Estimated by a model fitted to DFT

Within ML-predicted HSE06, the nearest-neighbour configuration of substitutional F on the N site and the Li_i defect in wurtzite GaN (P63mc) is found to have a binding energy when E_F lies at the valence band's top of -1.01 eV.

As on the O sublattice with one Sn atom in place of a host Ga atom as its nearest neighbour in β-Ga2O3 was studied in ML-predicted HSE06 (remark: shallow levels aren't counted), where its thermodynamic +1/0 level above the valence band equals 2.04 eV.

A complex of an extra Li atom between lattice sites and a single H interstitial at nearest-neighbour separation in 4H-SiC was studied in surrogate HSE06, where its binding energy (Fermi level at the valence band's top) equals 0.1 eV.